Surrogate-model predictions

θ-Al2O3, Cd_Al-Cr_i complex / ML-HSE06 / binding energy of the 0 complex 0.84 eV
HfO2 [Pca21], Al at a Hf site next to interstitial Hf / ML-predicted HSE06 / binding energy (Fermi level at the conduction band's bottom) 0.27 eV